Surrogate-model predictions for known or invented materials (not simulated directly)

[an ML model of a dielectric-dependent hybrid+SOC] β-Ga0.75Al1.25O3/β-Al0.75In0.5Ga0.75O3 interface, coherently strained to (001)-oriented β-Al0.75In0.5Ga0.75O3 (remark: this method failed a lab check): ΔE_v (first layer relative to the second layer) = -0.22 eV
[an ML model of a dielectric-dependent hybrid+SOC] KNbO3/PbSn0.5Hf0.5O3 interface, coherently strained to (001)-oriented Ba0.5Sr0.5HfO3 (remark: this method failed a lab check): ΔE_v (first layer relative to the second layer) = -0.26 eV
[an ML model of a dielectric-dependent hybrid+SOC] KTaO3/BaHf0.25Ti0.75O3 on NaTa0.75Nb0.25O3(001) (remark: this method failed a lab check): ΔE_v (first layer relative to the second layer) = -0.31 eV
[an ML model of a dielectric-dependent hybrid+SOC] K0.5Na0.5Ta0.5Sb0.5O3/BiLuO3 interface, coherently strained to (001)-oriented PbZr0.75Sn0.25O3 (remark: this method failed a lab check): ΔE_v (first layer relative to the second layer) = -1.18 eV
[an ML model of a dielectric-dependent hybrid+SOC] BaTiO3/SrHf0.75Zr0.25O3 interface, coherently strained to (001)-oriented PbHf0.25Sn0.75O3 (remark: this method failed a lab check): ΔE_v (first layer relative to the second layer) = 0.89 eV
[an ML model of a dielectric-dependent hybrid+SOC] β-Ga1.5Al0.5O3/β-AlGa0.5In0.5O3 interface, coherently strained to (010)-oriented β-Ga2O3 (remark: this method failed a lab check): ΔE_v (first layer relative to the second layer) = 0.12 eV
[an ML model of a dielectric-dependent hybrid+SOC] β-Al0.75Ga1.25O3/β-Al1.5Ga0.5O3 on β-Al0.25Ga1.75O3(−201) (remark: this method failed a lab check): ΔE_v (first layer relative to the second layer) = 0.26 eV
[an ML model of a dielectric-dependent hybrid+SOC] LaAl0.75Sc0.25O3/Ba0.5Sr0.5GeO3 on NdGaO3(001) (remark: this method failed a lab check): ΔE_v (first layer relative to the second layer) = -0.13 eV
[an ML model of a dielectric-dependent hybrid+SOC] Ag0.5K0.5NbO3/NaSbO3 interface, coherently strained to (001)-oriented KNbO3 (remark: this method failed a lab check): ΔE_v (first layer relative to the second layer) = 0.88 eV
[an ML model of a dielectric-dependent hybrid+SOC] Sr0.5Ba0.5TiO3/LaIn0.5Al0.5O3 interface, coherently strained to (001)-oriented K0.5Na0.5Ta0.75Nb0.25O3 (remark: this method failed a lab check): ΔE_v (first layer relative to the second layer) = 0.45 eV
[an ML model of a dielectric-dependent hybrid+SOC] LaSc0.75In0.25O3/PbSnO3 on BaTiO3(001) (remark: this method failed a lab check): ΔE_v (first layer relative to the second layer) = -0.51 eV
[an ML model of a dielectric-dependent hybrid+SOC] β-Al1.5In0.25Ga0.25O3/β-Al0.75In0.5Ga0.75O3 interface, coherently strained to (001)-oriented β-Ga2O3 (remark: this method failed a lab check): ΔE_v (first layer relative to the second layer) = -0.41 eV
[an ML model of a dielectric-dependent hybrid+SOC] Na0.5K0.5NbO3/Ba0.5Sr0.5Zr0.5Sn0.5O3 interface, coherently strained to (001)-oriented BaHf0.5Ti0.5O3 (remark: this method failed a lab check): ΔE_v (first layer relative to the second layer) = 0.79 eV
[an ML model of a dielectric-dependent hybrid+SOC] PbSnO3/NaSbO3 on SrTiO3(001) (remark: this method failed a lab check): ΔE_v (first layer relative to the second layer) = 1.38 eV
[an ML model of a dielectric-dependent hybrid+SOC] NaTaO3/Sr0.5Pb0.5Hf0.25Ti0.75O3 on BiAlO3(001) (remark: this method failed a lab check): ΔE_v (first layer relative to the second layer) = -1.61 eV
[an ML model of a dielectric-dependent hybrid+SOC] β-Al0.75In0.5Ga0.75O3/β-AlIn0.25Ga0.75O3 on β-Al1.5Ga0.5O3(−201) (remark: this method failed a lab check): ΔE_v (first layer relative to the second layer) = 0.37 eV
[an ML model of a dielectric-dependent hybrid+SOC] LaAl0.5Lu0.5O3/PbZr0.75Sn0.25O3 on GdLuO3(001) (remark: this method failed a lab check): ΔE_v (first layer relative to the second layer) = -0.40 eV
[an ML model of a dielectric-dependent hybrid+SOC] KSb0.75Ta0.25O3/NaNbO3 interface, coherently strained to (001)-oriented KTa0.75Sb0.25O3 (remark: this method failed a lab check): ΔE_v (first layer relative to the second layer) = -0.50 eV
[an ML model of a dielectric-dependent hybrid+SOC] LaSc0.75Al0.25O3/Ca0.5Sr0.5HfO3 interface, coherently strained to (001)-oriented PrScO3 (remark: this method failed a lab check): ΔE_v (first layer relative to the second layer) = 0.60 eV
[an ML model of a dielectric-dependent hybrid+SOC] BaTi0.25Hf0.75O3/LaScO3 interface, coherently strained to (001)-oriented KNbO3 (remark: this method failed a lab check): ΔE_v (first layer relative to the second layer) = -0.23 eV
[an ML model of a dielectric-dependent hybrid+SOC] CaZrO3/KNbO3 interface, coherently strained to (001)-oriented PbGeO3 (remark: this method failed a lab check): ΔE_v (first layer relative to the second layer) = -0.22 eV
[an ML model of a dielectric-dependent hybrid+SOC] β-In0.5Al0.5GaO3/β-In0.25Al0.75GaO3 interface, coherently strained to (−201)-oriented β-Al0.75Ga1.25O3 (remark: this method failed a lab check): ΔE_v (first layer relative to the second layer) = 0.38 eV
[an ML model of a dielectric-dependent hybrid+SOC] Pb0.5Sr0.5SnO3/SrSnO3 interface, coherently strained to (001)-oriented Ca0.5Pb0.5Zr0.5Ge0.5O3 (remark: this method failed a lab check): ΔE_v (first layer relative to the second layer) = 1.30 eV
[an ML model of a dielectric-dependent hybrid+SOC] Pb0.5Sr0.5SnO3/KTaO3 interface, coherently strained to (001)-oriented BaSnO3 (remark: this method failed a lab check): ΔE_v (first layer relative to the second layer) = 0.28 eV